The following values are all machine-learning estimates of the named functional's results, rather than calculations or measurements. Some random noise has been added.

In the ML-estimated r2SCAN description of an overlayer of TiN(001) on anti-CdI2-type Ta2C(01-12) with 10.3 F atoms per square nanometre at the buried interface (remark: not checked against measurements), the interfacial work of separation is 0.66 J/m².
With ML-estimated HSE06, the binding energy for C at a site normally held by O and Se substituting for O side by side in TiO2 (P42/mnm) (remark: all defects neutral) is 1.05 eV.
Turning to one Nb atom in an interstitial position located at the Si(110)/HfGe boundary (remark: an idealized interface), the ML-estimated r2SCAN dopant segregation energy (positive if the dopant prefers the semiconductor interior to every interface site) amounts to -2.80 eV.
Q: What is the ML-estimated HSE06 interstitial-to-cluster binding energy for a vacant site bordered by two P in substitutional positions in germanium after capturing interstitial W (remark: all defects neutral)? A: 3.5 eV.
The ML-estimated r2SCAN prediction for the interface segregation energy (lowest-energy interface site minus semiconductor bulk site) of amorphous SiO2 on Si(001) with one Sc atom in an interstitial position at the interface (remark: an idealized interface; a learned potential made the glass) is about -2.5 eV.
Method: ML-estimated r2SCAN; property: relaxed film-substrate work of separation; structure: a film of Ni(111) on N-ended Ta2N(-12-11) (ε-Fe2N structure) with 10.8 Mg atoms per square nanometre at the interface (remark: not checked against measurements); value: 2.2 J/m2.
Property: work of separation (relaxed separated slabs minus the joined interface, per unit area, with the impurity on its preferred side); system: Ag(111) deposited over 6.6e14 Zr atoms per square centimetre on Pd2Si(11-21) (Fe2P structure) (remark: this method has passed no lab check, and failed one on pairs that react); ML-estimated r2SCAN+rVV10 value: about 2.79 J/m2.
